Rough figures, taken from calculations and perturbed at random

| compound | symmetry | case | method | remark | migration barrier for 3D diffusion [eV] |
|---|---|---|---|---|---|
| zinc-blende CdTe | - | Si diffusing interstitially, q = 0 | approximate r²SCAN | - | 0.62 |
| Si | Fd-3m | Mn migration by the interstitial mechanism, diamond-cubic, charge 0, unpaired electrons: 3 | approximate r²SCAN | The lowest form's or the saddle's largest moves, in the smaller cell and then in HSE06, add up to over 0.8 Å, so HSE06's value is less sure | 0.48 |
| GaP | F-43m | Hf migration by the vacancy mechanism, zinc-blende, on Ga's site, paired with a vacancy of Ga, charge -2 | approximate r²SCAN | - | 1.78 |